Predictions of a model fitted to DFT for possibly hypothetical materials.

formula & symmetry & theory & result \\
\hline
orthorhombic Y2Ru2Ga & Immm, No. 71 & ML-r²SCAN & DOS(EF) 0.643 per eV per atom \\
tetragonal YSi2GeBi12Pd4Au15 & I4mm, No. 107 & ML-r²SCAN & ε″ (interband, 3 eV) 11.8 \\